Estimates, from a fitted model

For each compound: ML-estimated α_L [10⁻⁶ K⁻¹]; ML-estimated Debye temperature [kelvins]; ML-estimated melting temperature T_m [K]
tetragonal AlAgZn2Se4 (I-42m, No. 121): 7.2 240 1374
Be2CaSi2: 12.6 590 1526
TlBW3O3F18: 23.4 190 523
NaDyF4: 16.9 370 1196
MgMnGeO4: 7.6 560 1721
CrF (chromium monofluoride): 13.7 340 1237
CaCrCoB: 12.1 420 1392
SmMoBrO4: 12.3 280 1524
AgGe2As3: 7.3 250 852
Li2Mn3.3Ni0.7O8: 11.8 510 1492
RbCuSe4: 26.3 170 750
CoSi0.8O0.2: 10.8 550 1540
Ni2SnO4: 8.8 490 2086
Ti0.23Mo0.77: 7.0 430 2362
CaCoSiO4: 10.4 550 1725
Sm0.75La0.25BiTe: 14.6 190 1587
Ce4Sr2.55Ba0.45O9.78: 10.1 380 2259
FeGe3HO8: 6.4 520 1251
Eu2S2Te: 14.9 210 1665
KLu(CrO4)2: 16.3 290 1273
CsAl0.96Sc0.04Si3O8: 7.6 480 1677
RbGePO5: 10.8 450 1314
SnTe0.99S0.01: 19.1 200 1059
Au0.5Os0.5SbTe: 12.0 210 1203